Properties predicted by machine learning for known or invented materials (not first-principles results):

According to ML-r²SCAN, PtRh2Y4 (Pm, monoclinic) has a N(EF) of 0.517 per eV per atom.

At the ML-r²SCAN level, La2NiPdSb2 (P-6m2, hexagonal) shows an ε″ (interband, 2 eV) of 14.9.

At the ML-GGA-PBEsol level, FePtZn2 (Fm-3m, cubic) shows a volume of 13.1 Å^3/atom.

According to ML-r2SCAN+rVV10 and r2SCAN, Ga2MgSTe3 (P1, triclinic) has a total infrared absorption intensity of 1792 km/mol.

At the ML-r²SCAN level, Fe15Ni7Zn14 (P2_1/m, monoclinic) shows a K of 142 GPa.

According to ML-r2SCAN+rVV10 and r2SCAN, CdHgMg2S4 (Pmn2_1, orthorhombic) has a highest longitudinal piezoelectric constant e of 0.49 C/m².

At the ML-r²SCAN level, BiCa2Ti4W3 (P-4m2, tetragonal) shows an absorption cross section per particle volume (C_abs/V) for a small sphere immersed in water, 700 to 1350 nm of 4.82 μm²/μm³.

At the ML-r2SCAN+rVV10 level, Cl12K4SbTl (I4_1/amd, tetragonal) shows an elastic constant C11 of 29 GPa.

At the ML-r²SCAN level, In6O (R-3) shows a N(EF) of 0.341 per eV per atom.

According to ML-HSE, Sn2Sb2Te5 (Cm) has an estimated fundamental gap including spin–orbit effects of 0.05 eV.

At the ML-r²SCAN level, Ba2H13Li2Mn2Ti8 (P-31m, trigonal) shows an E_coh of 3.44 eV atom⁻¹.

According to ML-r2SCAN+rVV10, ordered Ga0.2Al0.8P (Imm2, orthorhombic) (at T = 300 K) has a frequency ω at which the normalized cumulative κL reaches 90% of 174 cm-1.